Task: estimate the ML-r2SCAN with HSE06 band edges result for Pt_Ag in tetragonal AgScS2 (I41/amd, No. 141) (remark: further charges may be stable).
Answer: transition level above valence band (+1/0) 0.7 eV

Q: What does ML-DFT-r2SCAN give for Hf2CrPd9 (P4/mmm)?
A: The estimated band gap is 0.0 eV.

Q: What does ML-r2SCAN and r2SCAN+rVV10 give for BeGa2GeAs4 (I-4)?
A: The electronic permittivity is 12.

Task: estimate the ML-DFT-r2SCAN result for the (100) facet of orthorhombic SnSe (Pnma, No. 62).
Answer: ionization energy 4.7 eV

Q: What does ML-DFT-HSE06 give for amorphous As54Al46 oxynitride with 30% N (remark: a learned potential made the glass)?
A: The estimated gap with tail states is 3.6 eV.

Task: estimate the ML-PBEsol+U result for monoclinic Tb2Ni2O5 (C2/c, No. 15).
Answer: electronic permittivity 5.6

Task: estimate the ML-DFT-r2SCAN result for monoclinic TaZn7Rh3 (C2, No. 5).
Answer: formation energy -0.3 eV/atom

Task: estimate the ML-r2SCAN+rVV10 with HSE06 band edges result for monolayer GeSe on HfSiS (remark: this method failed a lab check).
Answer: electron barrier 1.4 eV

Q: What does ML-DFT-r2SCAN give for amorphous Ni43Fe21Co17Ta19 (remark: a learned potential made the glass)?
A: The formation energy is 0.0 eV/atom.

Task: estimate the ML-DFT-r2SCAN result for non-crystalline Si0.8Zr0.1B0.1O1.28N0.45 (remark: a learned potential made the glass).
Answer: static dielectric constant 5.8

Q: What does ML-r2SCAN+rVV10 give for triclinic Zr2W4O11Br2 (P-1, No. 2)?
A: The mean electron effective mass is 2.6 m_e.

Q: What does an ML model of a dielectric-dependent hybrid + spin-orbit coupling give for the junction between β-AlScO3 and β-Ga2O3, pseudomorphic on β-Al0.25Ga1.75O3(001) (remark: this method failed a lab check)?
A: The electron barrier from the first layer into the second is -1.7 eV.

Q: What does an ML model of a dielectric-dependent hybrid + spin-orbit coupling give for the junction between Ba0.5Pb0.5Hf0.25Ti0.75O3 and Ba0.5Sr0.5Sn0.75Ge0.25O3, pseudomorphic on BiSc0.75In0.25O3(001) (remark: this method failed a lab check)?
A: The electron barrier from the first layer into the second is -0.6 eV.

Q: What does ML-r2SCAN+U+rVV10 give for Cs5Li3Mg3CuBr16 (Amm2)?
A: The hole mass is 3 m_e.

Task: estimate the ML-HSE06 + spin-orbit coupling result for the junction between In0.1875Al0.8125As0.125Sb0.875 and AlAs, pseudomorphic on GaSb(001) (remark: this method failed a lab check).
Answer: electron barrier from the first layer into the second -0.6 eV

Task: estimate the ML-DFT-r2SCAN result for monoclinic Ni2Pt6Al (C2/m, No. 12).
Answer: plasma frequency 4.0 eV